Estimates, from a fitted model

For each compound: ML-estimated lattice constant a [angstroms]; ML-estimated room-temperature thermal conductivity [W m⁻¹ K⁻¹]; ML-estimated linear thermal expansion coefficient [×10⁻⁶ K⁻¹]
Pm-3m BaY0.96Ho0.04Fe2O5.91 | 3.92 4.49 10.8
P63/m Ce3TeO6Br3 | 8.3 1.74 13.6
I4/mmm LaCr4As8 | 8.3 2.26 12.6
R-3 Ba2Ti7O16 | 7.2 1.85 9.7
Im-3m Ga7Ir3 | 8.5 11.6 11.9
P63/mmc TeCuGe | 4.49 15.2 15.6
Fd-3m Dy1.98La0.02Zr2O7 | 10.2 1.83 8.7
F-43m YbInNi4 | 7.2 17.6 13.4
P321 MnBi2O6 | 6.26 2.47 8.5
P-421m PbTe3 | 6.24 3.49 18.2
I41/a NF4IO4 | 7.9 1.06 34.6
R-3m Sm2Fe10.04Co6.96 | 6.3 22.1 10.5
I4/mmm Ba2CoCu2Se2Br2 | 5.02 0.96 17.8
ErIG (Er3Fe5O12) | 12.3 5.6 7.8
Fm-3m Li2MgZrO4 | 5.34 4.54 13.7
P-3m1 BaMg2FeH8 | 4.78 2.59 16.3
Fm-3m Ca7Cu44As23 | 9.7 11.1 18.8
Fm-3m Ni21Cd1.8B4.2Sb2 | 9.0 23.0 12.3
R-3c InO6RhSr3 | 9.3 1.73 11.9
R-3c Eu3S8Sb2 | 9.8 1.16 12.9
P4/nmm TbNi0.703Co0.037Bi1.9 | 4.67 11.3 14.3
R-3m Re2C5 | 2.99 83 4.5
F-43m Lu4MnCd | 11.2 3.43 12.6
P63/mmc Ta1.34Mn1.66AlC2 | 3.08 12.6 9.7
R-3m CdBr1.99I0.01 | 3.97 1.37 25.7
R-3c K21B3Sb12O16 | 10.3 1.16 27.6
I41cd CaMn2V2O8 | 9.0 2.15 9.3
Fm-3m Na2RbScF6 | 8.7 1.59 24.8
P6/mmm La0.75Pr0.25Ni2 | 6.4 14.2 12.2
P4/mnc Tb4RuB13 | 7.9 14.6 7.7
R-3m Nd0.1Y0.9 | 5.44 8.6 10.4
R-3c Y2In3Pt6 | 7.1 18.9 11.2